# A fitted model's guesses for real and hypothetical materials

Cu2MnGeSe2S2 (#5); ML-DFT (r2SCAN); band gap pressure coefficient: 42 meV/GPa
K3PtH5 (#127); ML-r²SCAN shifted to the HSE06 gap; photovoltaic efficiency limit of a 0.5 μm film from direct optical transitions: 0.0 %